Formula & Method & Separation between the metal and substrate slabs [Å] \\
\hline
Al(111) on NaTaO3(010) (orthorhombic perovskite structure) & ML-r2SCAN+rVV10 & 2.19 \\
wolframite-structured indium tantalate (010) with a thallium(0001) overlayer & ML-r2SCAN+rVV10 & 2.37 \\
Ir(111) on HfSi2(101) (C49 structure) & ML-r2SCAN+rVV10 & 1.73 \\
Os(0001) on Al-ended Ta2AlC(0001) (211 MAX structure) & ML-r2SCAN+rVV10 & 2.16 \\
calcium hexaboride-structured lanthanum hexaboride (111) with a molybdenum(110) overlayer & ML-r2SCAN+rVV10 & 1.71 \\
C40-structured tantalum disilicide (11$\bar{2}$1) with a molybdenum(110) overlayer & ML-r2SCAN+rVV10 & 1.98 \\
Ca(111) on LaB6(111) (calcium hexaboride structure) & ML-r2SCAN+rVV10 & 2.15 \\
Re(0001) on Li3PO4(110) (lithiophosphate structure) & ML-r2SCAN+rVV10 & 2.39 \\
B-type pentoxide-structured tantalum pentoxide (110) with a titanium aluminide (101) overlayer & ML-r2SCAN+rVV10 & 1.33 \\
Ir(111) on Ti2N(110) (anti-rutile structure) & ML-r2SCAN+rVV10 & 1.76 \\
orthorhombic perovskite-structured calcium titanate (001) with an antimony(0001) overlayer & ML-r2SCAN+rVV10 & 2.76 \\
Hf-terminated orthorhombic perovskite-structured strontium hafnate (101) with an osmium(0001) overlayer & ML-r2SCAN+rVV10 & 2.17 \\
titanium disilicide (111) (C49 type) with a titanium aluminide (101) overlayer & ML-r2SCAN+rVV10 & 1.80 \\
titanium disilicide (010) (C54 type) with a calcium(001) overlayer & ML-r2SCAN+rVV10 & 1.81 \\
aluminium diboride-structured scandium diboride (10$\bar{1}$1) with an yttrium(0001) overlayer & ML-r2SCAN+rVV10 & 2.12 \\
MnP-structured palladium monosilicide (111) with a rhodium(111) overlayer & ML-r2SCAN+rVV10 & 1.67 \\